Estimates, from a fitted model

For each compound: ML-estimated Debye temperature [K]; ML-estimated energy of formation [eV/atom]; ML-estimated isotropic shear modulus [GPa]; ML-estimated bulk modulus K [gigapascals]
Sn9Pd4La11 = 217, -0.95, 29.1, 65
ReBiCa2O6 = 383, -2.30, 56, 126
orthorhombic CuY2 (No. 62) = 226, -0.19, 18.3, 53
Ni9LaGe4 = 343, -0.43, 58, 153
Li2Te3Bi4O12 = 242, -1.35, 23.8, 50.1
Sn4Ca = 194, -0.38, 18.7, 46.4
TiSi3 = 695, -0.45, 110, 136
SrV2K2Se7 = 162, -1.14, 9.1, 19.4
Cu5Al2Ce = 320, -0.30, 47.1, 102
V2Sc = 276, -0.02, 26.5, 105
Ge0.1Sb0.9Zn2 = 212, -0.06, 20.6, 53
Zr2Ni0.48Fe0.52 = 235, -0.29, 26.3, 103
CuAs = 256, -0.02, 28.6, 82
InSSe = 208, -0.55, 18.4, 36.5
CaZn (Pm-3m) = 272, -0.24, 18.5, 34.3
hexagonal TeRu6Ge6 (No. 191) = 360, -0.30, 86, 168
VTiTa = 243, -0.03, 40.0, 142
V1.42Ru0.58 = 499, -0.32, 108, 227
VPbSe2 = 172, -0.70, 23.5, 57
HoGePt = 267, -1.16, 58, 137
calcium triphosphide = 366, -0.70, 31.6, 53
EuSi9Ni2N14 = 749, -1.19, 110, 191
trigonal ZnTa2Ca3O9 (No. 164) = 417, -3.14, 69, 150
Pd2InTm2 = 214, -0.91, 35.8, 92
Fe1.55Rh0.45 = 372, -0.08, 66, 159
Pd3EuP = 203, -0.91, 38.3, 109
NiAl2Y2SrO8 = 563, -3.27, 86, 157
GaBMo = 556, -0.36, 131, 223
S0.98Se0.02 = 183, -0.01, 6.1, 9.6
Ge3In4S12 = 228, -0.62, 16.0, 30.0
orthorhombic CdLa6Sb15 (No. 44) = 212, -0.80, 28.0, 54
HoEu2P3 = 277, -1.51, 42.2, 68